Output of a DFT surrogate for real and hypothetical materials (not first-principles results)

| Compound | Space group | Functional | Remark | Result |
|---|---|---|---|---|
| hexagonal Ga3Al2N5 | P-6m2 | ML-DFT-r2SCAN | - | cohesive energy (E_coh) 4.9 eV/atom |
| orthorhombic Cd2ZnAs2 | Cmc2_1 | ML-DFT-r2SCAN | - | first-moment Debye temperature 228 K |
| Ti2Ir3Ga | P63/mmc | ML-DFT-r2SCAN | - | reflectivity (550 nm) 58 % |
| triclinic CsNaLa2O4 | P-1 | ML-DFT-r2SCAN | - | energy of formation including the spin-orbit interaction -2.8 eV/atom |
| rhombohedral Th4CSe3 | R-3m | ML-DFT-r2SCAN | - | unscreened Drude plasma frequency ħω_p 3.7 eV |
| amorphous Hf75Mo15Si10 oxide | - | ML-r2SCAN+rVV10 | a learned potential made the glass | cation coordination number (mean) 5.9 |
| Pt5Ag | Pmmn | ML-DFT-r2SCAN | - | imaginary dielectric function ε_2(633 nm) 21 |
| ScVInGaS5 | P21 | ML-r2SCAN and r2SCAN+rVV10 | - | high-frequency polarizability α_∞ 34 Å³ per formula unit |
| trigonal CuNb2S4 | P3m1 | ML-r2SCAN+rVV10 | - | minimum plasma frequency 0.5 eV |
| orthorhombic TiPt3In2 | Cmmm | ML-DFT-r2SCAN | - | product of bulk resistivity and mean free path (ρ_0λ) along the optimal axis 15 ×10⁻¹⁶ Ω m² |
| Al10Te5S3O2 | P2/m | ML-r2SCAN+rVV10 | - | bandgap calculated with spin–orbit coupling (SOC) 0.2 eV |
| KAgThS3 | Cmcm | ML-r2SCAN+rVV10 shifted to the HSE06 gap | - | static refractive index n(0) 2.3 |